These calculated values have been blurred a little, so none is exact.

Within approximate r²SCAN+rVV10 with HSE06 band edges, the electron barrier from the lower sheet into the upper for a PbBi2Te4/PtSTe heterobilayer (remark: unreliable, as it has next to no gap) comes to about -0.92 eV.
According to approximate r²SCAN+rVV10 with HSE06 band edges, the electron barrier from the lower sheet into the upper for CH on ZrNCl (remark: unreliable, as it has next to no gap) equals 2.84 eV.
In this work, the electron barrier from the lower sheet into the upper for HfS2 on PdSe2 at the approximate r²SCAN+rVV10 with HSE06 band edges level is -1.21 eV.
The electron barrier from the lower sheet into the upper for a PtTeSe/InSe heterobilayer, according to approximate r²SCAN+rVV10 with HSE06 band edges, is -0.31 eV.
With the approximate r²SCAN+rVV10 with HSE06 band edges functional, the electron barrier from the lower sheet into the upper for a GeBi2Te4/WSi2N4 heterobilayer works out to -1.8 eV.
The predicted electron barrier from the lower sheet into the upper for a Bi2Te2Se/ZrNBr heterobilayer, using approximate r²SCAN+rVV10 with HSE06 band edges, is -0.92 eV.
Q: What is the approximate r²SCAN+rVV10 with HSE06 band edges electron barrier from the lower sheet into the upper for a MoS2/WSi2N4 heterobilayer? A: -1.0 eV.
Entry for a GeSe/ZrNI heterobilayer: approximate r²SCAN+rVV10 with HSE06 band edges electron barrier from the lower sheet into the upper = about 1.06 eV.
For the electron barrier from the lower sheet into the upper of a ZrNI/Mo0.75W0.25S2 heterobilayer, approximate r²SCAN+rVV10 with HSE06 band edges yields -0.35 eV.
According to approximate r²SCAN+rVV10 with HSE06 band edges, the electron barrier from the lower sheet into the upper for a PtTeSe/InSe heterobilayer equals -0.4 eV.
For the electron barrier from the lower sheet into the upper for a PtTeSe/InSe heterobilayer, the approximate r²SCAN+rVV10 with HSE06 band edges value is about -0.80 eV.
The value we adopt for the approximate r²SCAN+rVV10 with HSE06 band edges electron barrier from the lower sheet into the upper of BiOCl on GaSe is about -1.11 eV.
Here the electron barrier from the lower sheet into the upper for an arsenene/GaSe heterobilayer is given by approximate r²SCAN+rVV10 with HSE06 band edges as about -0.45 eV.
The table lists the approximate r²SCAN+rVV10 with HSE06 band edges electron barrier from the lower sheet into the upper for CdBr2 on MoTeS as 1.2 eV.
For a system consisting of MoTeSe on PtTeS, the approximate r²SCAN+rVV10 with HSE06 band edges electron barrier from the lower sheet into the upper is 1.27 eV.
The short answer is that the approximate r²SCAN+rVV10 with HSE06 band edges electron barrier from the lower sheet into the upper for a MgCl2/WSi2N4 heterobilayer is about 1.3 eV.
